Approximate values: calculated results with some random noise added.

The electron injection barrier shift that approximate r2SCAN (VASP, relaxed, cutoff ev: 450, datasets: semicore) assigns to interstitial S in the amorphous film of an a-Ti0.50Si0.50/Si contact (site 2, 1 Ti and 4 Si neighbors, sample 1) is 0.03 eV.
Density functional theory with approximate hybrid DFT (HSE06) puts the (+/−) CTL above the VBM for F at the O position (F_{O}) in hexagonal lanthanum oxide (P-3m1) at about 5.28 eV.
We consider monolayer MoTe2 contacted by HfTe2 (remark: this method failed a lab check: a barrier's change between two contacts, against spectra), for which the approximate r2SCAN+rVV10 with HSE06 band edges electron barrier height is about 1.31 eV.
Based on approximate DFT (r2SCAN), the E_rel (lowest found at r = 2.52 Å, q = 0, zero at the nearest pair) for Ge on C's site next to Sn on C's site in C (Fd-3m) (remark: Ge_C–Sn_C(0) may not be converged) is estimated at -3.46 eV.
